Surrogate-model predictions for possibly hypothetical materials (not simulated directly).

ML-r2SCAN gives amorphous Ga40Sn39Zn21 oxide (remark: a learned potential made the glass) a static k value of 13.5.
ML-r2SCAN gives amorphous Si79Y12Sr9 oxide (remark: a learned potential made the glass) a static k value of 6.07.
ML-r2SCAN gives a-(In2O3)0.5(Al2O3)0.167(ZnO)0.333 (remark: a learned potential made the glass) a static k value of 14.1.
ML-r2SCAN gives amorphous K87Hf7Bi6 oxide (remark: a learned potential made the glass) a static k value of 11.0.